Machine-learning estimates, not calculations

{"formula": "polar orthorhombic HfO2", "case": "beryllium atom occupying a hafnium site paired with an Y_Hf substitution", "xc": "surrogate HSE06", "remark": "shallow levels aren't counted", "location of ε(-1/-3) above the valence band edge [eV]": 1.87}